{"formula": "P63/mmc WSe2(0001) on Fm-3m Cu(111), fit 2", "xc": "ML-r2SCAN+rVV10", "remark": "this method failed a lab check", "work of separation [J/m²]": 0.93}
{"formula": "P21/m Zn3Mo2O9(10-2) on I-42d AgGaSe2(101)", "xc": "ML-r2SCAN+rVV10 with HSE06 band edges", "valence offset (film less substrate) [eV]": -2.05}